Estimated by a model fitted to DFT

Within ML-estimated DFT-r2SCAN, diffusion of carbon-site sodium via carbon vacancies in 4H-silicon carbide (space group No. 186) (charge state +1) is found to have a migration barrier of 4.66 eV.
Diffusion of interstitial cobalt in zinc-blende ZnS (space group No. 216) (charge state +1) was studied in surrogate DFT-HSE06, where its migration barrier equals 0.6 eV.
Within ML-estimated DFT-r2SCAN, diffusion of germanium-site indium via germanium vacancies in rutile germanium oxide (space group No. 136) (charge state -5) is found to have a migration barrier of 2.54 eV.